These calculated values have been blurred a little, so none is exact.

Within the approximate DFT-r2SCAN approximation, the 3D migration energy barrier Em for Zr migration by the interstitial mechanism in LaAlO3 (R-3c, rhombohedral, charge +4) (remark: In r2SCAN a form with the displaced host atom further from the guest, or the host further rearranged, lies up to 0.5 eV below the lowest compact form) takes the value about 3.52 eV.
For La3Mo on amorphous SiO2 (remark: a learned potential made the glass), approximate DFT-r2SCAN gives the unrelaxed work of separation as about 3.02 J m-2.
Density functional theory with approximate DFT-HSE06 puts the triple donor level (2+/3+) above Ev for Ga replacing In paired with Mo replacing In (Ga_In–Mo_In) in bixbyite In2O3 (#206) at about 1.76 eV.
Applied to Al_Si at the a-Ti0.33Si0.67/Si contact (sample 4, plane 1, site 3, neighbours: 1 Ti, 3 Si), approximate r2SCAN (Ansatz, on VASP's structure) gives the electron injection barrier shift as 0.15 eV.
Q: What is the approximate HSE06+SOC conduction band offset ΔEc (positive if lower in GaSb) for GaSb/In0.1875Ga0.8125P0.25Sb0.75 on GaSb(001)? A: -0.06 eV.
For Mg in hcp Co at 800 K, the intergranular segregation free energy expected from approximate DFT-r2SCAN is -0.09 eV.
In the case of Co interstitial migration in rutile GeO2 (#136, charge state +3) (remark: At the highest saddle the closed shell isn't the lowest electronic state; If the spin changes on the way, to 4 unpaired electrons, the barrier in r2SCAN in the smaller cell could be as low as 1.75 eV; If the spin changes on the way, to 2 unpaired electrons, the barrier in r2SCAN could be as low as 1.59 eV; If the spin changes on the way, to 2 unpaired electrons, the barrier in HSE06 could be as low as 1.46 eV), the migration barrier height along [1 -1 0] from approximate DFT-HSE06 is 2.1 eV.
For a Sn substitutional paired with a H interstitial (Sn_Ge–H_i) in diamond-cubic Ge, we find the approximate DFT-HSE06 association energy (positive means attraction) for n-type limit, EF = Ec to be about 0.0 eV.
Property: transition level (2−/0) above Ev; system: Al on Zr's site next to Ga on Hf's site in HfZrO4 (Pc, an ordered alloy) (remark: the host may rearrange around Al_Zr–Ga_Hf(0)); approximate PBE0 value: about 2.03 eV.
With the approximate DFT-HSE06 functional, the metastable donor ionization energy (0/+) for La replacing Zr paired with La replacing Zr (La_Zr–La_Zr) in baddeleyite (ZrO2) (remark: the host may rearrange around La_Zr–La_Zr(0)) works out to about 4.79 eV.
For the Ge0.09375Si0.90625/Ge0.28125Si0.71875 heterojunction, (001) orientation, at the in-plane lattice constant of Si0.90625Ge0.09375, the valence band offset ΔEv (positive if lower in Si0.71875Ge0.28125) at the approximate HSE06+SOC level of theory is about -0.20 eV.
Property: metastable double acceptor level (2−/−) above Ev; system: C replacing Si paired with P replacing Si (C_Si–P_Si) in β-Si3N4; approximate DFT-HSE06 value: about 5.02 eV.
The approximate DFT-HSE06 functional places the association energy (positive means attraction) for neutral defects for Al replacing Ga paired with an O vacancy (Al_Ga–V_O) in InGaZnO4 (#10, ordered alloy) at -0.07 eV.
Within approximate DFT-r2SCAN, the donor level (0/+) above Ev for As replacing N paired with Ca replacing Ga (As_N–Ca_Ga) in wurtzite GaN (remark: As_N–Ca_Ga can rearrange into a lower defect) comes to 0.62 eV.
According to approximate r2SCAN+rVV10 with HSE06 band edges, the valence band offset ΔEv (positive if lower in MoSeS) for a MoSeS/HfSeS heterobilayer (remark: this method failed a lab check: barrier for holes) equals about 0.32 eV.
